Compound; Space group; Case; Functional; Remark; Result
Nb(110)/Ag2O(110) Schottky contact; -; -; ML-r2SCAN+rVV10 with HSE06 band edges; this method failed a lab check; barrier height ΦBn 0.05 eV
Ti2NbS6; P-3m1; -; ML-r2SCAN+D4; -; G 28.8 GPa
orthorhombic GeS2; Fdd2; Sb substituting for Ge (SbGe); ML-DD-RSH-CAM; further charges may be stable; (0/+) thermodynamic transition level above the valence band edge 2.35 eV
SrMg5S6; C2/m; -; ML-DFT-r2SCAN; -; low-frequency dielectric constant 19.5
orthorhombic La4NbZn6In10Fe; Ibam; -; ML-DFT-r2SCAN; -; G 37.2 GPa
Y5Zn2In5; Pmn21; (100) surface; ML-r2SCAN+rVV10; -; work function 3.79 eV
tetragonal Ca5Ag4Ga; P4/mmm; -; ML-DFT-r2SCAN; -; G 19.3 GPa
glassy Ti0.44Si0.56; -; -; ML-DFT-r2SCAN; a learned potential made the glass; ρ 4.19 g/cm^3
C10H8MgN10; P21/c; -; ML-r2SCAN+rVV10; -; electron effective mass 7.8 m_e
monoclinic Nb4O9(O2); C2; neutral vacant O site (VO), O-rich; ML-DFT-r2SCAN; -; E_form 1.21 eV
Sc2Zr2Co2In5; P2/m; (100) surface; ML-DFT-r2SCAN; -; work function 4.35 eV
triclinic C18H14N4O3; P-1; -; ML-DFT-r2SCAN; without LO-TO splitting; top zone-centre optical mode 3231 cm⁻¹
Na6Hf3Pb17S14O18; Pnma; -; ML-DFT-r2SCAN; -; hole mass 2.12 m_e
glassy Si0.81Al0.11B0.08O1.905; -; -; ML-r2SCAN with HSE06's shift; "a learned potential made the glass; this method failed a lab check"; predicted Tauc-plot optical bandgap 7.52 eV
KTa0.5Nb0.5O3/BiScO3 heterojunction, strained to SrTiO3 (001); -; -; an ML model of a dielectric-dependent hybrid + spin-orbit coupling; this method failed a lab check; barrier height for electrons going from KTa0.5Nb0.5O3 to BiScO3 1.16 eV
monoclinic ScCrSi2Se3S3; P21/c; -; ML-DFT-HSE06; -; predicted electronic band gap 1.72 eV
tetragonal SrMnZnSn; P422; -; ML-DFT-r2SCAN; -; G 29.4 GPa
trigonal CaMg2As2; P-3m1; -; ML-DFT-HSE06; -; ε_inf 7.66
tetragonal Fe3Cu2Pt3(104) surface; P4/mmm; -; ML-DFT-r2SCAN; -; surface energy γ 1.83 J m⁻²
WO3(001)/TiN(001) interface; -; -; ML-r2SCAN+rVV10 with HSE06 band edges; -; barrier height ΦBn 0.10 eV
tetragonal RbGa(NH2)4; P4/n; -; ML-r2SCAN and r2SCAN+rVV10; -; ε_inf 2.72
tetragonal Ca3In9Ag2Pt(201) surface; P4/mmm; -; ML-RPBE; -; oxygen adsorption energy calculated with the RPBE functional -0.46 eV
glassy Y0.26Ta0.21O0.13H0.4 (1.885 g/cm3); -; -; ML-r2SCAN+rVV10; a learned potential made the glass; energy of formation from the elements -1.13 eV atom⁻¹
C15H8Cl2N2; P-1; -; ML-DFT-HSE06; -; predicted electronic band gap 2.90 eV